Machine-learning estimates, not calculations

Within ML-estimated r²SCAN+rVV10, Fm-3m ZrB12 (111) on top of R-3c Al2O3 (0001) (remark: this method failed a lab check: work of separation) is found to have a work of separation of 1.68 J/m².
Within ML-estimated r²SCAN+rVV10, I4/mmm SrO2 (001) on top of Pm-3m K3OI (100) is found to have a work of separation of 0.56 J/m².
P42/mnm GeO2 (110) on top of I4/mmm Ba2ZnN2 (110) was studied in ML-estimated r²SCAN+rVV10, where its work of separation equals 1.03 J/m².
the Fe (110)–Ti-terminated Ti3SiC2 (0001) interface was studied in ML-estimated r²SCAN+rVV10 (remark: this method has passed no lab check, and failed one on pairs that react), where its work of separation equals 4.69 J/m².
Within ML-estimated r²SCAN+rVV10, P63/mmc AuSn (0001) on top of P42/mnm RuO2 (100) is found to have a work of separation of 1.36 J/m².
I-42d ZnCN2 (100) on top of I-42d CaGeN2 (101) was studied in ML-estimated r²SCAN+rVV10, where its work of separation equals 1.82 J/m².
Within ML-estimated r²SCAN+rVV10, P63/mcm Nb5N6(0001) on I4/mmm In(101) is found to have a work of separation of 1.84 J/m².
Within ML-estimated r²SCAN+rVV10, Fm-3m Cu(111) on P4/mmm TiAlN2(001) [rock salt (100)] is found to have a work of separation of 2.34 J/m².
Within ML-estimated r²SCAN+rVV10, the Zr (0001)–TaN-terminated Ta2N (10−11) interface (remark: this method has passed no lab check, and failed one on pairs that react) is found to have a work of separation of 3.79 J/m².
Fm-3m GdSb (100) on top of Pnnm PtGe2 (101) was studied in ML-estimated r²SCAN+rVV10, where its work of separation equals 1.75 J/m².
Cmce BaB2Se6 (001) on top of Fm-3m KF (100) was studied in ML-estimated r²SCAN+rVV10, where its work of separation equals 0.21 J/m².
Within ML-estimated r²SCAN+rVV10, F-43m TiPtGe (100) on top of Fm-3m SrS (100) is found to have a work of separation of 1.42 J/m².